# Output of a DFT surrogate for possibly hypothetical materials (not first-principles results)

- LaAu$_2$Sn [Fm-3m], (Sn_La + La_Sn) defect complex, charge: 0: ML-r2SCAN energy to exchange two nearby atoms 1.38 eV
- Nb$_3$Si$_2$ [P4/mbm], (Nb_Si + Si_Nb) defect complex, charge: 0: ML-r2SCAN energy to exchange two nearby atoms 4.47 eV
- MnFeSi [P4/nmm], (Fe_Si + Si_Fe) defect complex, charge: 0: ML-r2SCAN energy to exchange two nearby atoms 1.87 eV
- MgCd4O5 [R3m], Cd and Mg on each other's sites, charge: 0: ML-r2SCAN+rVV10 energy to exchange two nearby atoms -0.21 eV
- AlCrCo$_5$Ir [Pm-3m], (Cr_Al + Al_Cr) defect complex, charge: 0: ML-r2SCAN energy to exchange two nearby atoms 0.21 eV
- MnPt$_7$ [Fm-3m], (Pt_Mn + Mn_Pt) defect complex, charge: 0: ML-r2SCAN energy to exchange two nearby atoms 0.39 eV
- Ta2As6Rh [Fmmm], As and Ta on each other's sites, charge: 0: ML-r2SCAN energy to exchange two nearby atoms 3.05 eV
- NbRh2 [Fd-3m], Rh and Nb on each other's sites, charge: 0: ML-r2SCAN energy to exchange two nearby atoms 1.15 eV